Values estimated by a neural network for known or invented materials:

When K2Cu3ZnF12 (Pnma) is calculated with ML-r2SCAN, the energy of formation is -2.2 eV per atom.
When Hf2Th3Pb5N10 (R-3m, rhombohedral) is calculated with ML-r2SCAN, the mean electron mass is 0.6 electron masses.
When Li5Te6Cu5CdGe4Si2S24 (P1, triclinic) is calculated with ML-r2SCAN, the bulk modulus is 32 GPa.
We ran ML-r2SCAN on Sr2InAlO5 (P21/m, monoclinic) and found that its static permittivity is 13.
When the F_{O} defect in In6WO12 (R-3, rhombohedral) is calculated with ML-r²SCAN with HSE06 band edges (remark: further charges may be stable), the transition level above valence band (+1/0) is 3.6 eV.
When VIrSi (F-43m, cubic) is calculated with ML-r2SCAN, the hole mass is 0.9 m_e.
When Ba7MnGe12O32 (Cm, monoclinic) is calculated with ML-HSE06+D3, the energy of formation is -2.2 eV per atom.
We ran ML-r2SCAN on Mg4ZnIn5 (P-1, triclinic) and found that its energy of formation is -0.1 eV per atom.
We ran ML-r²SCAN+rVV10 on amorphous Ag73As27 alloy (remark: a learned potential made the glass) and found that its density is 8.5 g/cm³.
We ran ML-r2SCAN on SrAgSbS3 (P21/m, monoclinic) and found that its energy of formation is -0.9 eV per atom.
When Y4Ni3Au (Pmm2) is calculated with ML-r2SCAN, the plasma frequency is 3.8 eV.
We ran ML-r2SCAN on the amorphous SiO2/HfO2 interface modified by an oxide layer of 50 at.% Zr and 50 at.% W on a cation basis (remark: a learned potential made the glass; this method failed a lab check; the HfO2 is largely crystalline) and found that its threshold shift is -0.16 V.
We ran ML-r²SCAN+rVV10 with HSE06 band edges on the Pbcn W2C(010)/P-4m2 Si3Ge(112) [diamond structure (110)] contact (remark: this method failed a lab check) and found that its electron barrier is 0.5 eV.
We ran ML-r²SCAN+rVV10 on the Rb–Te antisite pair in Rb14Gd14Ag2GeTe7S24 (P21, monoclinic) (charge: 0) and found that its energy to exchange two nearby atoms is 3.0 eV.
We ran ML-r²SCAN+rVV10 on Mo(110) deposited on MoSi2(001) (remark: this method failed a lab check) and found that its work of separation is 4.7 J/m².
We ran ML-r²SCAN+rVV10 on Pnma Mg2SiO4(100) on Pa-3 RuS2(100) (remark: this method failed a lab check) and found that its work of separation is 0.8 J/m².